Machine-learning estimates, not calculations

With ML-predicted r2SCAN+rVV10, we obtain for P21/m ZrTe3(10-1) on P6/mmm YbSi2(10-11) a work of separation of 1.09 J/m2.

With ML-predicted r2SCAN+rVV10, we obtain for a film of trigonal Ni2In3(0001) on cubic TiRu(110) a work of separation of 2.77 J/m2.

With ML-predicted r2SCAN+rVV10, we obtain for a film of rhombohedral LiPb(01-12) on hexagonal Cd(0001) a work of separation of 0.84 J/m2.

With ML-predicted r2SCAN+rVV10, we obtain for a film of cubic TiN(100) on cubic SnF3(100) (remark: this method failed a lab check: work of separation) a work of separation of 0.99 J/m2.

Calculations on a film of cubic CoAl(110) on tetragonal YB4(100) with ML-predicted r2SCAN+rVV10 yield a work of separation of 2.59 J/m2.

Calculations on a film of cubic LiTl(110) on cubic SrSe(100) with ML-predicted r2SCAN+rVV10 (remark: this method failed a lab check: work of separation) yield a work of separation of 0.51 J/m2.

Calculations on a film of orthorhombic BaAg2(011) on tetragonal ZrO2(001) with ML-predicted r2SCAN+rVV10 (remark: this method failed a lab check: work of separation) yield a work of separation of 0.85 J/m2.

Calculations on a film of orthorhombic IrSi(010) on tetragonal CuAlTe2(103) with ML-predicted r2SCAN+rVV10 (remark: this method failed a lab check: work of separation) yield a work of separation of 1.61 J/m2.

With ML-predicted r2SCAN+rVV10, we obtain for Ce(001) on an α-MoB-type WB(110) substrate (remark: this method has passed no lab check, and failed one on pairs that react) a work of separation of 3.38 J/m2.

Calculations on a film of cubic Mo(110) on orthorhombic TaNi3(010) with ML-predicted r2SCAN+rVV10 yield a work of separation of 5.08 J/m2.

With ML-predicted r2SCAN+rVV10, we obtain for La(001) on a B-terminated aluminium diboride-type MgB2(0001) substrate (remark: this method has passed no lab check, and failed one on pairs that react) a work of separation of 4.25 J/m2.

Calculations on a film of orthorhombic Cu2MgSiSe4(010) on monoclinic MgGeO3(11-1) with ML-predicted r2SCAN+rVV10 yield a work of separation of 0.69 J/m2.

Calculations on a film of hexagonal Er(0001) on cubic KF(100) with ML-predicted r2SCAN+rVV10 (remark: this method failed a lab check: work of separation) yield a work of separation of 0.4 J/m2.

Calculations on a film of cubic Mo(110) on cubic HoRh(110) with ML-predicted r2SCAN+rVV10 yield a work of separation of 3.54 J/m2.

With ML-predicted r2SCAN+rVV10, we obtain for a film of cubic MgAg(110) on cubic NiSi2(111) a work of separation of 2.03 J/m2.

Calculations on a film of trigonal PdTe2(0001) on hexagonal Mg(0001) with ML-predicted r2SCAN+rVV10 yield a work of separation of 1.23 J/m2.

With ML-predicted r2SCAN+rVV10, we obtain for a film of cubic HfN(100) on TiSi2(021) (Cmcm) a work of separation of 2.25 J/m2.

With ML-predicted r2SCAN+rVV10, we obtain for a film of cubic Na(100) on orthorhombic BaMgF4(010) (remark: this method failed a lab check: work of separation) a work of separation of 0.41 J/m2.

Calculations on a film of orthorhombic DyCl3(021) on rhombohedral NaLuS2(0001) with ML-predicted r2SCAN+rVV10 yield a work of separation of 0.39 J/m2.

With ML-predicted r2SCAN+rVV10, we obtain for a film of cubic RuAl(110) on hexagonal AlB2(0001) a work of separation of 4.55 J/m2.

With ML-predicted r2SCAN+rVV10, we obtain for a film of cubic HoTl(100) on hexagonal NbN(10-10) a work of separation of 3.23 J/m2.

With ML-predicted r2SCAN+rVV10, we obtain for Be(0001) on an ilmenite-type MgTiO3(10−14) substrate (remark: this method failed a lab check: a work of adhesion's change between two substrates) a work of separation of 1.07 J/m2.

Calculations on a film of monoclinic Nb2Se(001) on orthorhombic Y4C5(110) with ML-predicted r2SCAN+rVV10 yield a work of separation of 1.53 J/m2.

Calculations on a film of cubic SrTl(110) on hexagonal Mg(0001) with ML-predicted r2SCAN+rVV10 yield a work of separation of 1.17 J/m2.